Estimates, from a fitted model

For each compound: ML-estimated refraction index; ML-estimated volume per atom V₀ [Å³ per atom]
RePH4O4 (I41/a) 1.68 10.71
Pb0.552Cd0.2621Ni0.0109Ba0.175F2 1.69 16.05
Pb0.97Mg0.014In0.01Ca0.006C0.2Si0.8O3 2.00 14.41
SbH4ClSe4 2.49 20.3
K2NiMo2O14H12 1.64 11.19
CsHoTiO4 1.93 16.50
Ag2Ti6O13 2.36 12.01
K0.95Na0.05FeS2O8 (C2/m) 1.69 13.59